PaU<sub>4</sub>O<sub>10</sub> [I4/m, tetragonal]; ML-r2SCAN+U; bulk elastic modulus 191 GPa
Y<sub>4</sub>GeP<sub>3</sub> [Pm-3m, cubic]; ML-DFT-r2SCAN; bulk elastic modulus 84 GPa
AlCuAsP3 [P1]; ML-r2SCAN+rVV10; bulk elastic modulus 89 GPa
AgSc(SeO<sub>3</sub>)<sub>2</sub> [Pnma, orthorhombic]; ML-r2SCAN+rVV10; bulk elastic modulus 59 GPa
C12H14Cl2N2Sr [P21/c]; ML-r2SCAN+rVV10; bulk elastic modulus 16.2 GPa
Mg<sub>2</sub>Mn<sub>5</sub>P<sub>2</sub>N<sub>2</sub> [R3m, rhombohedral]; ML-DFT-r2SCAN; bulk elastic modulus 90 GPa
Y<sub>8</sub>ThSi<sub>2</sub>N<sub>4</sub>F<sub>6</sub> [C2/m, monoclinic]; ML-DFT-r2SCAN; bulk elastic modulus 107 GPa
La<sub>5</sub>Te<sub>5</sub>S<sub>2</sub> [Pmm2, orthorhombic]; ML-DFT-r2SCAN; bulk elastic modulus 54 GPa